Values estimated by a neural network for possibly hypothetical materials.

[ML-DFT-r2SCAN] GaTmO₄ in C2/c, (111̄) surface: surface formation energy = 1.17 J/m^2
[ML-DFT-r2SCAN] ZrNi deposited on BeTe (001): interfacial energy σ = 0.28 J/m^2
[ML-DFT-r2SCAN] Pb₂O₃ (lead sesquioxide) in P3̄1m, (21̄1̄2) surface: surface formation energy = 0.43 J/m^2
[ML-r²SCAN+rVV10] ZrY₃Cs₃S₈ in R3̄m: predicted VBM–CBM gap = 2.12 eV
[ML-r²SCAN+rVV10] Nb2MoO7 in C2/m, (11-1) surface: surface formation energy = 1.00 J/m^2
[ML-r²SCAN+rVV10] CsKMg2H2F4 in Pmmm: effective mass of electrons = 0.78 mₑ
[ML-r²SCAN+U and HSE06] V₄CrFeO₁₂ in C2: ion-clamped dielectric constant = 4.53
[ML-DFT-r2SCAN] Bi₄Ca₇O in C2/m: clamped-ion permittivity ε∞ computed with the r2SCAN functional = 8.9
[ML-r²SCAN, quasi-harmonic to first order] ZnTi4W3 in P63/mmc: direction-averaged linear expansion coefficient αL(300 K) computed with the r2SCAN functional = 7.1 ppm/°C
[ML-DFT-r2SCAN] Cu7MnFe10O24 in C2/m, neutral O vacancy, O-rich: formation energy E_f = 2.60 eV
[ML-r²SCAN+rVV10] Cu (111) coating on Mo₂C (111) (remark: this method failed a lab check): interfacial work of separation = 3.10 J/m^2
[ML-DFT-r2SCAN] NaLi5F6 in C2/m: effective hole mass = 5.0 mₑ
[ML-DFT-r2SCAN] film of crystalline W₃ScN₄ on a-Al₂O₃ (remark: a learned potential made the glass; this method failed a lab check): effective work function of the metal on the dielectric = 4.48 eV
[ML-r²SCAN+rVV10] Cd (0001) coating on KBr (110) (remark: this method failed a lab check): interfacial work of separation = 0.31 J/m^2
[ML-DFT-r2SCAN] TiZr₂SrC₂N₂ in R3̄m: bulk elastic modulus = 200 GPa
[ML-DFT-HSE06] Ba2OTe in P4/nmm, La on Ba's site (remark: further charges may be stable): transition level ε(0/+1) measured from the VBM = 2.64 eV
[ML-r²SCAN+rVV10 with HSE06 band edges] hexagonal C (0001)/ZnAl₂Te₄ (100) (remark: this method failed a lab check): φBn = 0.56 eV
[ML-DFT-r2SCAN] TaN deposited on CdS (0001̄): interfacial energy σ = -1.14 J/m^2
[ML-DFT-r2SCAN] Pd₅Sb₂ in C2/m, (201̄) surface: electron work function = 4.65 eV
[ML-DFT-r2SCAN] NiSr₂ in Fm3̄m, (111) surface: electron work function = 2.35 eV
[ML-DFT-r2SCAN] Mn₄Cu₃YO₁₂ in Im3̄: formation energy = -1.90 eV atom⁻¹
[ML-DFT-PBEsol] Ca3Cu4Si4 in Immm: predicted VBM–CBM gap = 0.00 eV
[ML-r²SCAN+rVV10] IrSrSb₂ in Cmcm: bulk elastic modulus = 80 GPa
[ML-DFT-r2SCAN] ZnRb₆ in P4/mmm, (100) surface: electron work function = 2.06 eV
[ML-DD-RSH-CAM] Cu2CdGeAg2S2 in C2, Ni on Cu's site (remark: further charges may be stable): transition level ε(0/+1) measured from the VBM = 0.82 eV
[ML-DFT-r2SCAN] Sn₆GaSr₂ in Amm2 (remark: without LO-TO splitting): ω_max(Γ) = 194 cm^-1
[an ML model of a dielectric-dependent hybrid + spin-orbit coupling] CaHfO₃/Pb₀.₅Ba₀.₅ZrO₃ interface (substrate: NdScO₃(001)) (remark: this method failed a lab check): valence band offset (CaHfO₃ relative to Ba₀.₅Pb₀.₅ZrO₃) = -0.99 eV
[ML-DFT-r2SCAN] PtHf₃C in Cmcm: shear modulus = 91 GPa
[ML-DFT-r2SCAN] Os₄Sc₃Ce in P4/mmm, (312) surface: electron work function = 3.35 eV
[ML-DFT-HSE06] ordered SiSe₀.₅S₁.₅ in Cm, (100) surface, from the bulk band edges: VBM depth below vacuum = 6.59 eV
[ML-DFT-HSE06] VRaKO₄ in Pnma: ion-clamped dielectric constant = 3.10
[ML-DFT-r2SCAN] NbHf₃CaBa₂NaO₁₂ in P1, temperature: 300: lattice contribution to the thermal conductivity at room temperature (directional average, single isotope per element, r2SCAN + BTE) = 1.60 W m-1 K-1